Please note that all values here are machine-learned estimates of the indicated method's results, not actual calculations or measurements. Some random noise has been added.

For an interstitial chromium atom at the buried interface of Ti5Ge3 (Mn5Si3 type)-covered Ge(001) (remark: an idealized interface), the estimated r2SCAN energy of segregation (dopant at the optimal interface site minus dopant in the semiconductor) is -2.6 eV.
System: Mo3Ga (relaxed from COD 4003990) on Si(111) with interstitial hydrogen at the interface (remark: an idealized interface); functional: estimated r2SCAN; bulk-to-interface segregation energy: -1.0 eV.
When the F_i defect at the interface of TaGe2 on Ge(110) (remark: an idealized interface) is treated with estimated r2SCAN, the segregation energy (energy change on moving the dopant from inside the semiconductor to its most stable interface site) is about -0.74 eV.
For a system consisting of a substitutional germanium atom in the interfacial region of Co/Si(001) (remark: an idealized interface), the estimated r2SCAN segregation energy (best interface site versus semiconductor bulk, negative values favour pile-up) is -0.17 eV.
Within the estimated r2SCAN approximation, the bulk-to-interface transfer energy (dopant energy at the best interface site minus that in the semiconductor) for one palladium atom in an interstitial position at the buried interface of Cd (hcp)-covered Si(001) (remark: an idealized interface) takes the value -2.0 eV.
The bulk-to-interface transfer energy (dopant energy at the best interface site minus that in the semiconductor) obtained with estimated r2SCAN for an extra silver atom between lattice sites where Sc3In (relaxed from COD 2310365) meets Si(110) (remark: an idealized interface) is -2.3 eV.
With estimated r2SCAN, the interface segregation energy for carbon at a site normally held by Si at the interface of ZrSi2 on Si(110) (remark: an idealized interface) is about -0.9 eV.
Estimated r2SCAN best-site segregation energy (interface minus semiconductor interior) for the Ir2Si/Ge(110) interface with a single carbon interstitial (remark: an idealized interface): -3.2 eV.
